Estimates for ideal, clean interfaces

monoclinic Sr₂Ru₃O₁₀(101̄) grown on orthorhombic Ir₃Si₄(100) by ML-predicted r²SCAN+rVV10 -> work of separation 3.7 J/m²
orthorhombic strontium hafnate (001) grown on cubic magnesium aluminate (110) by ML-predicted r²SCAN+rVV10 -> work of separation 2.8 J/m²
cubic trivanadium silicide (110) grown on rhombohedral nickel subsulfide (011̄2) by ML-predicted r²SCAN+rVV10 -> work of separation 4.7 J/m²
orthorhombic strontium zinc oxide (001) grown on tetragonal La₂Pd₂O₅(100) by ML-predicted r²SCAN+rVV10 -> work of separation 1.7 J/m²
tetragonal pentatungsten trisilicide (100) grown on orthorhombic zirconium monosilicide (001) by ML-predicted r²SCAN+rVV10 -> work of separation 2.5 J/m²
P42/mnm MoO2(100) on R-3c Ti2O3(01-12) by ML-predicted r²SCAN+rVV10 -> work of separation 2.7 J/m²
Fm-3m DyH2(111) on Pm-3m PdCu3(100) by ML-predicted r²SCAN+rVV10 -> work of separation 2.5 J/m²
cerium(111) on top of ditantalum silicide (112) by ML-predicted r²SCAN+rVV10 (remark: this method has passed no lab check, and failed one on pairs that react) -> work of separation 3.3 J/m²
monoclinic Pt₃Si(111̄) grown on hexagonal chromium antimonide (0001) by ML-predicted r²SCAN+rVV10 -> work of separation 3 J/m²
yttrium(0001) on top of sodium oxide (111) by ML-predicted r²SCAN+rVV10 (remark: this method failed a lab check: a work of adhesion's change between two substrates) -> work of separation 0.7 J/m²
tetragonal PdHg(101) grown on orthorhombic Li₂PdO₂(011) by ML-predicted r²SCAN+rVV10 (remark: this method failed a lab check: work of separation) -> work of separation 0.8 J/m²
Cmc21 Cs2Se3(010) on I4/mmm La2O2Te(102) by ML-predicted r²SCAN+rVV10 -> work of separation 0.4 J/m²